Estimates, from a fitted model

Each compound, then its ML-estimated static dielectric constant ε(0)
Ge2N2O11Ta4 40.0
ErNbTiO6 25.5
NaMo2BiO6 29.6
Ba2InO3Cl 18.2
SmIrTaO6 21.4
Ba2SrWSe6 16.6
YbCrSe3 17.5
B2SiO4(CO3) 4.23
Zn0.96Cu0.03Pb0.01C0.9Ti0.1O3 11.4
CeTiClO6 14.9
In2HgMoWO8 23.3
As0.95P0.05 19.9
CdSb2 24.9
CeZrNbO6 30.4
NaBrO2 6.2
K5Zn6B3O13 7.4
Sb3N5 20.3
YBi3O6 31.5
TaTiBiO6 106
Mg0.95Fe0.05O 10.7
Y(BO2)3 8.5
Rb5Cr3Br14 7.1
Si9Sn3H4O26 6.2
CaHoCrFe2O9 14.2